Estimates, from a fitted model

For each compound: ML-estimated fundamental band gap [eV]; ML-estimated static dielectric constant ε(0); ML-estimated optical dielectric constant
Mn₀.₁₇Zr₀.₉₄Ti₀.₀₆Se₂ | 0.60, 28, 11
CdCu₃Cl₄O₂ | 2.15, 7.2, 4.2
Sn3AsO4F3 | 3.40, 20, 3.8
Co₀.₈₅Ni₀.₁₅AgS₃ | 0.72, 13, 11
KAl(MoO₄)₂ | 4.13, 6.6, 3.2
N₂H₅FO₄ (C2/c, no. 15) | 5.05, 4.2, 2.3
BaY4Ge4O15 | 5.17, 12, 3.3
BaLi2Ge0.95Si0.05Se4 | 2.50, 10, 5.2
KGa(SO₃)₂ | 5.63, 7.0, 2.8
GeNaS₄Sm (P2₁, no. 4) | 3.03, 12, 5.1
SmTl₂S₇F₂ | 2.00, 16, 5.4
K₂BH₄BrO₃.₉₉Se₀.₀₁ (P4/nmm, no. 129) | 5.71, 5.5, 2.4
CsSnCl₀.₄₆Br₂.₅₄ | 1.91, 28, 4.9
Sr2Ca2Al4O10 | 6.15, 12, 3.2
Tl₂TeBr₅.₉₄Cl₀.₀₆ | 2.06, 16, 5.5
ZnScCuS3 | 1.92, 17, 7.4
CdCu₂SiTe₄ | 1.43, 12, 9
O₀.₁₅B₀.₈₅ | 3.37, 6.4, 5.4
Ba₃CrSe₂O₄ | 1.27, 13, 5.1
Li₄Ga₂Hg₃Se₈ | 1.77, 13, 6.3
K₂Zn₂Cr₃S₁₂ (P2₁3, no. 198) | 1.54, 9, 5.6
Mn₂SSe₆ | 1.52, 14, 10
calcium tetraborate | 9.85, 9, 3.0
CoH₄Br₂O₂ | 3.65, 5.6, 3.1
Sr2Cd2P2Sb4O19 | 3.72, 10, 3.2
C₂N₁.₈O₀.₂Se₃ | 2.48, 6.3, 4.5
Sr4LiW2N7 | 2.47, 14, 5.3
Nd₂MnCuO₆ | 1.11, 21, 6.3
K₃Ta₀.₂Nb₀.₈S₄ | 2.94, 8, 3.8
P₂Bi₂H₈Br₂O₁₁ | 3.77, 13, 3.4
GdMoSO | 1.20, 18, 8
CsSi₄TaCu₂ | 0.67, 14, 12